Surrogate-model predictions (not calculations):

At the ML-r2SCAN+rVV10 with HSE06 band edges level, Sn2S3(101) with a PrHg(100) overlayer (remark: this method failed a lab check; 4f levels left out) shows an n-type barrier height of 0.2 eV. According to ML-HSE06+SOC, the In0.875Ga0.125As0.8125P0.1875/In0.75Ga0.25As0.3125P0.6875 heterojunction, pseudomorphic on ZnTe(110) (remark: this method failed a lab check) has a band offset VBM(In0.875Ga0.125As0.8125P0.1875) − VBM(In0.75Ga0.25As0.3125P0.6875) of 0.1 eV. According to ML-PBEsol+U, on the structure from r2SCAN+rVV10, Fr3Mn2SbSeS7 in Cm has an electronic part of the relative permittivity (ε_el) of 6.2. According to ML-HSE06 hybrid DFT, BiSF in C2 has a predicted band gap of 2.1 eV. At the ML-HSEsol level, InZrSe3 in R-3 (remark: without LO-TO splitting) shows a top zone-centre optical mode of 240 1/cm. At the ML-r2SCAN+U level, Mg2CoTiO6 in R-3 shows a conduction-band effective mass of 5 m0. At the ML-r2SCAN meta-GGA level, LaCoPO in P4/nmm shows a ħω_p of 3.4 eV. At the ML-r2SCAN+rVV10 level, the (02-1) facet of Ta9Bi4Sb3O36 in P-1 shows an ionization potential of 6.8 eV.